compound  symmetry  method  remark  result
monolayer PbI₂/PtTe₂ interface  -  ML-r²SCAN+rVV10  -  unrelaxed work of separation W_sep 0.19 J/m²
In₂H₂BrCl₃  P3m1, trigonal  ML-r²SCAN+rVV10  -  mh* 2.77 m_e
MgRh deposited on CdTe (001)  -  ML-DFT (r2SCAN)  -  specific interfacial energy 0.14 J/m²
SrPdCuP₂  I4̄m2, tetragonal  ML-DFT (r2SCAN)  -  estimated energy band gap 0.00 eV
MgSbO₃  R3̄, rhombohedral  ML-DFT (r2SCAN)  -  formation energy -1.98 eV per atom
BeGe₂P₂  P2, monoclinic  ML-r²SCAN+rVV10  -  formation energy -0.23 eV per atom
La₃Sn₇ deposited on GaN (0001)  -  ML-r²SCAN with HSE06 band edges  this method failed a lab check  electron barrier height 0.90 eV
Sr₃Sc₄Ni₂Bi₆O₂₂  Pc, monoclinic  ML-r²SCAN+rVV10  -  shear modulus 63 GPa